ZnSe (zinc(II) selenide) (No. 216), lithium-on-zinc substitution; ML-HSE06 hybrid DFT (remark: further charges may be stable); transition level above valence band (0/-1): 0.08 eV
La4Rh3 contact to ZnO (10-10); ML-r2SCAN with HSE06 band edges (remark: this method failed a lab check); electron barrier: -0.29 eV
YPS4 (yttrium thiophosphate) (No. 142); ML-HSE06 hybrid DFT; electronic permittivity: 5.26
ordered Cs1.5Rb0.5AgH3 (No. 164); ML-r2SCAN+rVV10; hole mass: 1.14 m_e
C10H10Br2O2 (No. 9); ML-r2SCAN+rVV10; hole mass: 5.7 m_e
Li4Ni3Co(PO4)4 (No. 6); ML-r2SCAN+U, with HSE06's ε∞; static permittivity: 7.3
AlGe2BiPt2 (100) surface (No. 216); ML-r2SCAN+rVV10; surface energy: 1.02 J/m2
NaLaHf2Te6 (No. 12); ML-r2SCAN meta-GGA; bulk modulus: 19.2 GPa
SnVO4 (No. 109); ML-HSE06 hybrid DFT; electronic permittivity: 5.53
a-(SiO2)0.462(MgO)0.382(Al2O3)0.156; ML-r2SCAN meta-GGA (remark: a learned potential made the glass); formation energy: -2.98 eV/atom
monolayer ZrSe2 on Nb(100); ML-r2SCAN+rVV10; unrelaxed work of separation: 2.59 J/m²
a-Si0.78La0.22O0.985N0.604; an ML model of a learned potential; density: 3.65 g/cm³
Ba5Sn2 (112) surface (No. 66); ML-r2SCAN meta-GGA; work function: 2.30 eV
ScNi5Al4 (131) surface (No. 64); ML-r2SCAN meta-GGA; surface energy: 1.83 J/m2
a-(MgO)0.413(HfO2)0.304(SiO2)0.196(La2O3)0.087; ML-r2SCAN with HSE06's shift (remark: a learned potential made the glass; this method failed a lab check); predicted Tauc gap: 5.87 eV
a-ZrO2/Hf3Y interface; ML-r2SCAN meta-GGA (remark: a learned potential made the glass; this method failed a lab check); effective work function: 3.62 eV
Nb3RuN (No. 63); ML-r2SCAN meta-GGA; shear modulus: 101 GPa
interface of Ga0.75In0.25P with GaSb0.375As0.625 (substrate: GaAs(001)); ML-HSE06 + spin-orbit coupling (remark: this method failed a lab check); electron barrier from the first layer into the second: -0.14 eV
Ba2LaZn2Pt3 (No. 63); ML-r2SCAN meta-GGA; predicted band gap: 0.00 eV
a-In26Sb13Te50S11; ML-r2SCAN+D3 (remark: a learned potential made the glass); formation energy: -0.30 eV/atom
a-(ZrO2)0.588(Al2O3)0.176(HfO2)0.235; ML-r2SCAN+rVV10 (remark: a learned potential made the glass); formation energy: -3.56 eV/atom
Hf3ZrO (No. 8); ML-r2SCAN meta-GGA; shear modulus: 75 GPa
LaC2 on Ge(110); ML-r2SCAN meta-GGA; interface energy: -0.19 J/m²
a-Ga14Si11As24Se51; an ML model of a learned potential; density: 4.10 g/cm³